Neural-network predictions (not first-principles results):

According to ML-r2SCAN with HSE06 band edges, V on In's site in InAl3P4 [P-43m] (remark: further charges may be stable) has a (0/1+) donor level above the valence band of 0.28 eV.
According to ML-r2SCAN+rVV10, K3Mg5Ge4Bi3Br30 [I212121] has an electron band mass of 1.79 m₀.
According to ML-r2SCAN with HSE06 band edges, a Gd-on-Cs antisite (Gd_Cs) in Cs2NaGdP2 [Ibam] (in the growth that favours it most) (remark: further charges may be stable) has a midgap formation energy of 1.31 eV.
According to ML-r2SCAN+rVV10 with HSE06 band edges, titanium hydride (101) on a SrMg2As2(0001) substrate, fit 2 (remark: this method failed a lab check) has an n-type SBH of 0.70 eV.
At the ML-HSE06 level, Ca7CdTi16O40 [Fmm2] shows a high-frequency dielectric constant ε_∞ of 4.16.
At the ML-r2SCAN+rVV10 level, Be3GaSb3 [Pmn21] shows a predicted energy gap of 0.05 eV.
According to ML-r2SCAN with hybrid band edges, scandium niobate on a 4H-SiC substrate (remark: a learned potential made the glass; this method failed a lab check) has a barrier height for electrons going from 4H-SiC to ScNbO4 of -0.11 eV.
At the ML-r2SCAN+rVV10 level, amorphous Te27As6S67 (remark: a learned potential made the glass) shows a density (d) of 3.45 g/cc.
According to ML-r2SCAN, the silica–BaHf interface (remark: a learned potential made the glass) has an unrelaxed W_sep of 2.57 J m⁻².
At the ML-r2SCAN level, La4Zn2O [Fd-3m] shows a ΔE_f of -1.02 eV/atom.
According to ML-r2SCAN+rVV10 with HSE06 band edges, the indium(101)/Ca-terminated calcium titanate (010) interface has an n-type SBH of 0.70 eV.
According to ML-r2SCAN+rVV10 with HSE06 band edges, thallium monoselenide (100)/cubic zirconia(111) has a barrier height for holes going from TlSe to ZrO2 of 2.39 eV.
At the ML-HSE06 level, C12H13Cl3O [P21] shows a high-frequency dielectric constant ε_∞ of 2.68.
According to ML-r2SCAN, YRh2 in contact with F-terminated diamond(110) has an interface energy of -3.82 J m⁻².
According to ML-r2SCAN+D3, a-Ga10Si35Se55 (at.%) (remark: a learned potential made the glass) has a predicted electronic band gap ignoring tail states of 1.99 eV.
According to ML-r2SCAN, the (100) face of GaPd5Se [P4/mmm] has an E_vac − E_F of 4.67 eV.